These calculated values have been blurred a little, so none is exact.

This section concerns Fe interstitial migration in bulk 2H-tungsten(IV) sulfide (singly positive, unpaired electrons: 3), whose energy barrier for migration within the (0 0 1) plane in approximate r²SCAN is about 0.99 eV.
The valence band offset (bottom layer relative to the top layer) obtained with approximate r2SCAN+rVV10 with HSE06 band edges for monolayer MoSSe stacked on monolayer MoS2 (remark: this method failed a lab check: barrier for holes) is about -0.79 eV.
Approximate HSE06 + spin-orbit coupling predicts the valence band offset (first layer relative to the second layer) for the GaSb/InxGa1−xAs (x = 0.625) heterojunction, strained to GaSb (001) to be about 0.38 eV.
What does approximate HSE give for the impurity segregation energy (interface minus bulk Si0.25Ge0.75) of substitutional Bi on Ge or Si sites at the Ge/Si0.25Ge0.75(001) interface (1.59×10¹⁴ per cm²) (remark: the alloy is an ordered stand-in)? -0.04 eV.
